Rough figures, taken from calculations and perturbed at random

alpha-quartz SiO2 (P3221), nearest-neighbour pair of the V_O defect and substitutional Ge on the Si site by approximate HSE06 (remark: Ge_Si–v_O(+2) may not be converged) => thermodynamic +2/0 level above the valence band 1.69 eV
4H-SiC, Ge occupying one Si site with an interstitial C atom as its nearest neighbour by approximate HSE06 => transition level above valence band (+1/0) 1.77 eV